Predictions of a model fitted to DFT for known or invented materials (not first-principles results):

| Compound | Space group | Method | Vibrational free energy (600 K) [meV/atom] |
|---|---|---|---|
| AlCrCoO₆ | P4₂nm | ML-r2SCAN+U | 7 |
| CrZrO₃ | P1 | ML-r2SCAN+U | -36 |
| Rb₃Bi₂SbTe₆ | C2/m | ML-r2SCAN+rVV10 | -272 |
| FeSbO4 | Cmmm | ML-r2SCAN+U | -24 |
| Y₂VO₄(AsO₄) | I-4m2 | ML-r2SCAN | -36 |
| Gd₂Zn₂SbAsO₂ | P4mm | ML-r2SCAN | -153 |
| PbHf₃O₄F₆ | Fm-3m | ML-r2SCAN | -73 |
| Cu₃VSe₃S | R3m | ML-r2SCAN | -146 |